Calculated results with some random noise added

{"formula": "ZrHfO4", "sg": "Pc", "case": "Sc_Hf-Y_Hf complex, ordered alloy structure", "xc": "approximate HSE06", "pair binding energy (Sc_Hf^× + Y_Hf^× -> (Sc_Hf–Y_Hf)^×, isolated defects minus complex) [eV]": 1}
{"formula": "monoclinic ZrO2", "sg": "P21/c", "case": "vacancy of O next to a vacancy of O", "xc": "approximate HSE06", "pair binding energy (Va_O′ + Va_O′ -> (Va_O–Va_O)′′, isolated defects minus complex) [eV]": 0.55}
{"formula": "wurtzite GaN", "sg": "P63mc", "case": "Fe on Ga's site next to a vacancy of N", "xc": "approximate HSE06", "pair binding energy (Fe_Ga′ + Va_N^× -> (Fe_Ga–Va_N)′, isolated defects minus complex) [eV]": 1.86}
{"formula": "zinc-blende GaAs", "case": "S_As-Si_As complex", "xc": "approximate HSE06", "pair binding energy (S_As^• + Si_As′ -> (S_As–Si_As)^×, isolated defects minus complex) [eV]": -0.23}
{"formula": "Si-I", "case": "Ga_Si-In_Si complex", "xc": "approximate HSE06", "pair binding energy (Ga_Si′ + In_Si^× -> (Ga_Si–In_Si)′, isolated defects minus complex) [eV]": 0.41}
{"formula": "alpha-Al2O3", "sg": "R-3c", "case": "Hf_Al-Va_Al complex", "xc": "approximate HSE06", "remark": "the host may rearrange around v_Al(+1); v_Al can rearrange into a lower defect", "pair binding energy (Hf_Al^• + Va_Al^• -> (Hf_Al–Va_Al)^••, isolated defects minus complex) [eV]": 0.25}
{"formula": "wurtzite ZnO", "sg": "P6_3mc", "case": "Cl_O-N_O complex", "xc": "approximate HSE06", "pair binding energy (n-type limit, EF = Ec, isolated defects minus complex) [eV]": 0.46}
{"formula": "α-quartz SiO2", "sg": "P3221", "case": "As on Si's site next to a vacancy of Si", "xc": "approximate HSE06", "remark": "As_Si–v_Si(-1) has rearranged away from the named sites; the host may rearrange around As_Si–v_Si(-1); the host may rearrange around v_Si(-2)", "pair binding energy (As_Si^• + Va_Si′′ -> (As_Si–Va_Si)′, isolated defects minus complex) [eV]": 3.52}
{"formula": "β-Si3N4", "sg": "P63/m", "case": "Al on Si's site next to a vacancy of N", "xc": "approximate HSE06", "pair binding energy (neutral defects, isolated defects minus complex) [eV]": 3.98}
{"formula": "3C-SiC", "case": "B_C-H_i complex", "xc": "approximate HSE06", "pair binding energy (neutral defects, isolated defects minus complex) [eV]": 3.02}
{"formula": "polar orthorhombic HfO2", "sg": "Pca2_1", "case": "C_O-F_O complex", "xc": "approximate HSE06", "pair binding energy (neutral defects, isolated defects minus complex) [eV]": 2.52}
{"formula": "w-AlN", "case": "Hf_Al-Va_Al complex", "xc": "approximate HSE06", "remark": "v_Al can rearrange into a lower defect", "pair binding energy (Hf_Al^• + Va_Al^• -> (Hf_Al–Va_Al)^••, isolated defects minus complex) [eV]": -0.78}
{"formula": "InGaZnO4", "sg": "P2/m", "case": "Ga on Zn's site next to Hf on In's site, an ordered alloy", "xc": "approximate HSE06", "pair binding energy (EF = Ev + Eg/2, isolated defects minus complex) [eV]": -0.55}
{"formula": "C", "sg": "Fd-3m", "case": "As on C's site next to Si on C's site", "xc": "approximate HSE06", "pair binding energy (As_C^• + Si_C^× -> (As_C–Si_C)^•, isolated defects minus complex) [eV]": -1.87}
{"formula": "hexagonal La2O3", "sg": "P-3m1", "case": "Hf_La-Y_La complex", "xc": "approximate HSE06", "pair binding energy (Hf_La′ + Y_La^× -> (Hf_La–Y_La)′, isolated defects minus complex) [eV]": 0.33}